Predictions of a model fitted to DFT for real and hypothetical materials (not simulated directly).

Within ML-r2SCAN, Sr4NaSi4N8F (space group P4nc, no. 104) (at 300 K) is found to have a lattice thermal conductivity κl in the absence of isotopic disorder of 5 W/mK.
CaGeO2 (space group R-3m, no. 166) was studied in ML-r²SCAN+rVV10, where its κL (avg., isotopically pure, 300 K, r2SCAN-BTE) equals 6 W/mK.
Cs2Ag2ZrS4 (space group Fddd) (at 300 K) was studied in ML-r²SCAN+rVV10, where its lattice thermal conductivity κl in the absence of isotopic disorder equals 0.6 W/mK.
SrGeO4 (space group F222, no. 22) (at 300 K) was studied in ML-r2SCAN, where its lattice thermal conductivity κl in the absence of isotopic disorder equals 2.9 W/mK.
RuPtBaO6 (space group P312, no. 149) (at 300 K) was studied in ML-r2SCAN, where its lattice thermal conductivity κl in the absence of isotopic disorder equals 5 W/mK.
Within ML-r²SCAN+rVV10, K4MgTl4Cd3Se12 (space group P3) (temperature: 300) is found to have a κL (avg., isotopically pure, 300 K, r2SCAN-BTE) of 0.4 W/mK.
Within ML-r2SCAN, ordered Cd0.125Zn0.875Se (space group F-43m, no. 216) (at 300 K) is found to have a lattice thermal conductivity κl in the absence of isotopic disorder of 10 W/mK.
Within ML-r²SCAN+rVV10, BaAg4PbGe2S8 (space group P-1) (at 300 K) is found to have a lattice thermal conductivity κl in the absence of isotopic disorder of 0.4 W/mK.
Within ML-r2SCAN, calcium nitride chloride (space group R-3m, no. 166) (at 300 K) is found to have a lattice thermal conductivity κl in the absence of isotopic disorder of 7 W/mK.
MgAl2SiN4 (space group I-42m) (at 300 K) was studied in ML-r2SCAN, where its lattice thermal conductivity κl in the absence of isotopic disorder equals 120 W/mK.
Within ML-r²SCAN+U, BTl2TiO6 (space group P-1, no. 2) (at 300 K) is found to have a lattice thermal conductivity κl in the absence of isotopic disorder of 1.8 W/mK.
Within ML-r2SCAN, Li2CuCrRe2B6P12 (space group Cmc21) is found to have a κL (avg., isotopically pure, 300 K, r2SCAN-BTE) of 10 W/mK.
AlCsSi7P2 (space group P21/m, no. 11) (temperature: 300) was studied in ML-r2SCAN, where its κL (avg., isotopically pure, 300 K, r2SCAN-BTE) equals 11 W/mK.
C16H12O (space group P-1, no. 2) was studied in ML-r2SCAN, where its κL (avg., isotopically pure, 300 K, r2SCAN-BTE) equals 1.8 W/mK.
Ag9BS6 (space group P1, no. 1) (temperature: 300) was studied in ML-r2SCAN, where its κL (avg., isotopically pure, 300 K, r2SCAN-BTE) equals 0.30 W/mK.
NiLi2O3 (space group Fddd, no. 70) (at 300 K) was studied in ML-r²SCAN+U, where its lattice thermal conductivity κl in the absence of isotopic disorder equals 12 W/mK.
FeRa2H6 (space group Fm-3m, no. 225) (at 300 K) was studied in ML-r2SCAN, where its lattice thermal conductivity κl in the absence of isotopic disorder equals 8 W/mK.
Within ML-r2SCAN, Cu3Fe2ZnO6 (space group I-4m2, no. 119) (at 300 K) is found to have a lattice thermal conductivity κl in the absence of isotopic disorder of 16 W/mK.
CuBa2AsO (space group P21/m, no. 11) (at 300 K) was studied in ML-r²SCAN+rVV10, where its lattice thermal conductivity κl in the absence of isotopic disorder equals 2.5 W/mK.
HgMgSb8Te6Se8 (space group Pca21, no. 29) (temperature: 300) was studied in ML-r²SCAN+rVV10, where its κL (avg., isotopically pure, 300 K, r2SCAN-BTE) equals 0.6 W/mK.
Mg2SSe (space group P3m1) (at 300 K) was studied in ML-r²SCAN+rVV10, where its lattice thermal conductivity κl in the absence of isotopic disorder equals 20 W/mK.
Ta2SiGeP2O14 (space group P63mc, no. 186) (at 300 K) was studied in ML-r2SCAN, where its lattice thermal conductivity κl in the absence of isotopic disorder equals 3.1 W/mK.
GaFeLa3S7 (space group P63, no. 173) (at 300 K) was studied in ML-r²SCAN+rVV10, where its lattice thermal conductivity κl in the absence of isotopic disorder equals 0.9 W/mK.
Sr4N2HI (space group Pc, no. 7) (temperature: 300) was studied in ML-r2SCAN, where its κL (avg., isotopically pure, 300 K, r2SCAN-BTE) equals 1.9 W/mK.